{"formula": "Co (0001)/1L-α-In2Se3 (tetrahedral In down)", "xc": "ML-r2SCAN+rVV10 with HSE06 band edges", "remark": "this method failed a lab check", "Schottky barrier to the conduction band [eV]": 0.14}